Fe$_{6}$Al$_{2}$C [P4/mmm] | ML-r2SCAN | plasma frequency 2.72 eV
Ti$_{3}$VC$_{3}$N [I4$_{1}$32] | ML-r2SCAN | plasma frequency 3.31 eV
NbTl$_{2}$Cu$_{3}$Se$_{6}$ [P4/mmm] | ML-r2SCAN+rVV10 | plasma frequency 1.97 eV
Sr3Ag4Si2 [C2/m] | ML-r2SCAN | plasma frequency 3.06 eV
YOs$_{4}$Ga$_{8}$ [I4/mmm] | ML-r2SCAN | plasma frequency 3.72 eV
BaPt$_{12}$ [I4/mmm] | ML-r2SCAN | plasma frequency 3.82 eV
Cu3Ga7 [C2/m] | ML-r2SCAN | plasma frequency 7.69 eV
Hf$_{2}$V$_{5}$Ni$_{3}$ [Cmcm] | ML-r2SCAN | plasma frequency 2.02 eV
GeNbGa$_{6}$ [P4/mmm] | ML-r2SCAN | plasma frequency 3.80 eV
Ni$_{14}$IrCu [Amm2] | ML-r2SCAN | plasma frequency 4.54 eV
Y$_{4}$TiCo$_{3}$Ni$_{4}$ [I-4] | ML-r2SCAN | plasma frequency 1.99 eV
Y3Fe7Al2 [R-3m] | ML-r2SCAN | plasma frequency 2.42 eV